Estimates, from a fitted model

For each compound: ML-estimated room-temperature thermal conductivity [W/(m K)]; ML-estimated Debye temperature [K]; ML-estimated average volume per atom [Å³ per atom]
Cd0.8Sr0.2F2 1.54, 320, 13.5
Ta0.41Nb0.59S2 11.0, 272, 19.4
Bi2 Cu2 Eu1 (P-3m1) 10.6, 160, 24
As4 Mg1 Mn6 (P-6m2) 4.39, 312, 16.5
C7H3N2O6Li 2.32, 337, 10.6
Sb2 Sn2 Tm5 9.1, 223, 27
P1 Zn1 Zr1 13.8, 408, 17.0
Ca1 F3 K1 4.44, 419, 16.8